Calculated results with some random noise added

Task: estimate the approximate hybrid DFT (HSE06) result for the complex formed by a F substitutional on O and a Ti substitutional on Hf in monoclinic hafnium oxide (space group P2₁/c).
Answer: binding energy Eb ((F(O)-Ti(Hf))× from F(O)• + Ti(Hf)′, positive if bound) 0.61 eV

Q: What does approximate hybrid DFT (HSE06) give for the complex formed by a Sc substitutional on Zr and a Ta substitutional on Zr in m-zirconia?
A: The binding energy Eb (Fermi energy at the conduction band edge, positive if bound) is 0.03 eV.

Q: What does approximate hybrid DFT (HSE06) give for F on O's site next to interstitial H in wurtzite BeO (space group P63mc) (remark: some electrons of F_O–H_i(-4) may be the host's own; F_O–H_i(-4) may not be converged; some electrons of F_O(-3) may be the host's own)?
A: The binding energy Eb ((F(O)-Hᵢ)′′′′ from F(O)′′′ + Hᵢ′, positive if bound) is 0.34 eV.

Task: estimate the approximate hybrid DFT (HSE06) result for Ga on Hf's site next to a vacancy of O in HfZrO4 (space group Pc) (an ordered alloy).
Answer: binding energy Eb ((Ga(Hf)-Va(O))•• from Ga(Hf)× + Va(O)••, positive if bound) 0.87 eV

Q: What does approximate hybrid DFT (HSE06) give for the complex formed by an Al substitutional on Zn and a Li substitutional on Zn in cubic zinc selenide?
A: The binding energy Eb (neutral pair from neutral constituents, positive if bound) is 2.6 eV.

Q: What does approximate hybrid DFT (HSE06) give for an oxygen–titanium divacancy in antiferrodistortive strontium titanate (remark: sensitive to the host's soft mode; the perfect host can distort, which the reference lacks; the host may rearrange around v_O–v_Ti(+1); the host may rearrange around v_Ti(-1); v_Ti can rearrange into a lower defect)?
A: The binding energy Eb ((Va(O)-Va(Ti))• from Va(O)•• + Va(Ti)′, positive if bound) is 0.99 eV.

Q: What does approximate hybrid DFT (HSE06) give for S on O's site next to interstitial O in α-quartz SiO2 (space group P3221) (remark: S_O–O_i(+2) has rearranged away from the named sites; the host may rearrange around S_O–O_i(+2))?
A: The binding energy Eb ((S(O)-Oᵢ)•• from S(O)• + Oᵢ•, positive if bound) is 3.28 eV.

Task: estimate the approximate hybrid DFT (HSE06) result for the complex formed by a substitutional Se impurity and a substitutional Se impurity in silicon-I.
Answer: binding energy Eb ((Se(Si)-Se(Si))× from Se(Si)× + Se(Si)×, positive if bound) 1.83 eV

Q: What does approximate hybrid DFT (HSE06) give for the complex formed by a N substitutional on P and an interstitial H atom in zinc-blende indium phosphide (space group F4̄3m)?
A: The binding energy Eb ((N(P)-Hᵢ)• from N(P)× + Hᵢ•, positive if bound) is 1.26 eV.

Q: What does approximate hybrid DFT (HSE06) give for the complex formed by a Sc substitutional on Ga and a vacant Ga site in wurtzite gallium nitride (space group P6₃mc) (remark: Sc_Ga–v_Ga can rearrange into a lower defect)?
A: The binding energy Eb ((Sc(Ga)-Va(Ga))× from Sc(Ga)× + Va(Ga)×, positive if bound) is 0.27 eV.

Q: What does approximate hybrid DFT (HSE06) give for the complex formed by a N substitutional on O and a vacant La site in hexagonal lanthanum oxide (remark: N_O–v_La(+4) may not be converged; N_O(+4) may not be converged; the host may rearrange around v_La(0))?
A: The binding energy Eb ((N(O)-Va(La))•••• from N(O)•••• + Va(La)×, positive if bound) is 5.1 eV.

Q: What does approximate hybrid DFT (HSE06) give for the complex formed by a N substitutional on O and a Sn substitutional on Ga in beta-gallium oxide (space group C2/m)?
A: The binding energy Eb (Fermi level at the host's own trapped hole's level, positive if bound) is -2.62 eV.

Task: estimate the approximate hybrid DFT (HSE06) result for the complex formed by an Ag substitutional on Zn and a S substitutional on O in B4 zinc oxide.
Answer: binding energy Eb (neutral pair from neutral constituents, positive if bound) 0.74 eV

Task: estimate the approximate hybrid DFT (HSE06) result for B on Si's site next to P on Si's site in β-Si3N4 (space group P63/m).
Answer: binding energy Eb ((B(Si)-P(Si))′′ from B(Si)′ + P(Si)′, positive if bound) 0.3 eV

Q: What does approximate hybrid DFT (HSE06) give for the complex formed by a Ge substitutional on Si and a Ge substitutional on Si in 4H-silicon carbide (space group P6₃mc)?
A: The binding energy Eb (Fermi energy at the conduction band edge, positive if bound) is 0.31 eV.

Q: What does approximate hybrid DFT (HSE06) give for the complex formed by a Cl substitutional on S and a Se substitutional on S in 2H-molybdenum disulfide (remark: Cl_S–Se_S(0) has its parts in two layers)?
A: The binding energy Eb (neutral pair from neutral constituents, positive if bound) is 0.14 eV.

Task: estimate the approximate hybrid DFT (HSE06) result for the complex formed by a N substitutional on O and a Na substitutional on Cu in cuprite cuprous oxide.
Answer: binding energy Eb (Fermi energy at the valence band edge, positive if bound) -0.8 eV

Q: What does approximate hybrid DFT (HSE06) give for the complex formed by a P substitutional on Se and a Ta substitutional on W in 2H-tungsten diselenide (space group P6₃/mmc)?
A: The binding energy Eb (Fermi energy at the valence band edge, positive if bound) is -0.26 eV.

Task: estimate the approximate hybrid DFT (HSE06) result for the complex formed by a vacant O site and an interstitial H atom in cubic yttrium oxide (space group Ia3̄).
Answer: binding energy Eb (Fermi energy at the conduction band edge, positive if bound) -0.35 eV

Q: What does approximate hybrid DFT (HSE06) give for Al on Ge's site next to N on O's site in alpha-quartz GeO2 (space group P3121)?
A: The binding energy Eb ((Al(Ge)-N(O))× from Al(Ge)× + N(O)×, positive if bound) is 1.19 eV.

Task: estimate the approximate hybrid DFT (HSE06) result for the complex formed by a B substitutional on Al and a Ga substitutional on Al in 2H-aluminum nitride.
Answer: binding energy Eb ((B(Al)-Ga(Al))× from B(Al)× + Ga(Al)×, positive if bound) 0.17 eV

Task: estimate the approximate hybrid DFT (HSE06) result for F on O's site next to interstitial H in theta-Al2O3 (space group C2/m).
Answer: binding energy Eb (Fermi energy at the valence band edge, positive if bound) -0.07 eV

Q: What does approximate hybrid DFT (HSE06) give for the complex formed by a C substitutional on As and a Si substitutional on As in zinc-blende gallium arsenide (space group F4̄3m)?
A: The binding energy Eb (Fermi energy at the conduction band edge, positive if bound) is -0.27 eV.

Task: estimate the approximate hybrid DFT (HSE06) result for Si on Ga's site next to a vacancy of In in InGaZnO4 (space group P2/m) (an ordered alloy) (remark: Si_Ga–v_In(0) can rearrange into a lower defect; Si_Ga–v_In can rearrange into a lower defect; the host may rearrange around v_In(0)).
Answer: binding energy Eb (neutral pair from neutral constituents, positive if bound) 2.15 eV

Q: What does approximate hybrid DFT (HSE06) give for F on O's site next to F on O's site in rutile TiO2 (space group P42/mnm) (remark: sensitive to the host's soft mode)?
A: The binding energy Eb (Fermi level at the host's own trapped hole's level, positive if bound) is 0.24 eV.

Task: estimate the approximate hybrid DFT (HSE06) result for the complex formed by a F substitutional on O and a vacant N site in sinoite (disilicon dinitride oxide) (remark: F_O–v_N can rearrange into a lower defect; v_N(0) can rearrange into a lower defect; v_N can rearrange into a lower defect).
Answer: binding energy Eb ((F(O)-Va(N))′ from F(O)′ + Va(N)×, positive if bound) 1.36 eV

Task: estimate the approximate hybrid DFT (HSE06) result for Sc on Mg's site next to Ti on Mg's site in MgO (space group Fm-3m).
Answer: binding energy Eb ((Sc(Mg)-Ti(Mg))• from Sc(Mg)• + Ti(Mg)×, positive if bound) 0.25 eV

Task: estimate the approximate hybrid DFT (HSE06) result for Zr on Sc's site next to Zr on Sc's site in cubic Sc2O3 (space group Ia-3).
Answer: binding energy Eb ((Zr(Sc)-Zr(Sc))•• from Zr(Sc)• + Zr(Sc)•, positive if bound) -0.01 eV

Q: What does approximate hybrid DFT (HSE06) give for the complex formed by a Mg substitutional on Al and a Mg substitutional on Al in rhombohedral lanthanum aluminate (space group R3̄c) (remark: the host may rearrange around Mg_Al–Mg_Al(+1))?
A: The binding energy Eb ((Mg(Al)-Mg(Al))• from Mg(Al)× + Mg(Al)•, positive if bound) is 0.55 eV.

Q: What does approximate hybrid DFT (HSE06) give for an oxygen–silicon divacancy in hafnium silicate (space group I4₁/amd) (remark: v_O–v_Si can rearrange into a lower defect; v_Si(-4) may not be converged; v_Si can rearrange into a lower defect)?
A: The binding energy Eb ((Va(O)-Va(Si))′′′ from Va(O)• + Va(Si)′′′′, positive if bound) is 3.69 eV.

Task: estimate the approximate hybrid DFT (HSE06) result for the complex formed by a Si substitutional on Ga and a Sn substitutional on In in CuAu-I ordered GaInAs₂ (space group P4̄m2) (compositionally ordered alloy).
Answer: binding energy Eb (Fermi energy at the conduction band edge, positive if bound) -0.32 eV

Q: What does approximate hybrid DFT (HSE06) give for the complex formed by a S substitutional on P and a S substitutional on P in zinc-blende gallium phosphide (space group F4̄3m)?
A: The binding energy Eb ((S(P)-S(P))•• from S(P)• + S(P)•, positive if bound) is -0.7 eV.